Output of a DFT surrogate:

According to ML-r²SCAN, Fe3SbBr (space group Pm-3m) has a bulk modulus B_0 of 55 GPa.
At the ML-r²SCAN level, K5Sr4Nb5Tc4O27 (space group P4/mmm) shows a bulk modulus B_0 of 191 GPa.